Estimated by a model fitted to DFT

w-AlN, (Ga_N–Zn_Al) defect complex; surrogate HSE06; binding energy of the complex for (Ga_N-Zn_Al)′ from Ga_N^× + Zn_Al′ (energy cost of separating the pair) 0.48 eV
hexagonal GaN, (F_i–O_i) defect complex; surrogate HSE06; binding energy of the complex for (F_i-O_i)′ from F_i′ + O_i^× (energy cost of separating the pair) 0.9 eV
orthorhombic HfO2 in #29, (Mg_Hf–Li_i) defect complex; ML-estimated HSE06; binding energy of the complex for (Mg_Hf-Li_i)^•• from Mg_Hf^• + Li_i^• (energy cost of separating the pair) 0.46 eV
bixbyite In2O3 in Ia-3, Cl on O's site next to P on In's site; estimated HSE06; binding energy of the complex for neutral defects (energy cost of separating the pair) 0.73 eV
rhombohedral perovskite LaAlO3, (Ca_Al–C_i) defect complex; ML-HSE06; binding energy of the complex for (Ca_Al-C_i)′ from Ca_Al′ + C_i^× (energy cost of separating the pair) 0.47 eV
β-Si3N4, (Be_Si–La_Si) defect complex; ML-estimated HSE06 (remark: shallow levels aren't counted); donor ionization energy (0/+) 5.27 eV
monoclinic HfZrO4 in #7, (Re_Zr–V_Hf) defect complex, ordered alloy structure; ML-estimated HSE06 (remark: shallow levels aren't counted); (5-/4-) charge transition level below the CBM 0.45 eV
low quartz (SiO2), (Ag_Si–K_i) defect complex; ML-HSE06 (remark: shallow levels aren't counted); acceptor ionization energy (-/0) 2.46 eV
monoclinic ZrO2, (Na_Zr–Si_Zr) defect complex; surrogate HSE06 (remark: shallow levels aren't counted); acceptor ionization energy (-/0) 0.78 eV
diamond cubic Si in #227, complex formed by an O substitutional and vanadium at an interstitial site; ML-HSE06 (remark: shallow levels aren't counted); (0/+) charge transition level above the VBM 0.81 eV
quartz-type GeO2, (Mn_Ge–Co_i) defect complex; surrogate HSE06; binding energy of the complex for (Mn_Ge-Co_i)^× from Mn_Ge′ + Co_i^• (energy cost of separating the pair) 1.49 eV
C-type Y2O3, (C_i–H_i) defect complex; ML-estimated HSE06; binding energy of the complex for (C_i-H_i)^••• from C_i^•• + H_i^• (energy cost of separating the pair) 0.28 eV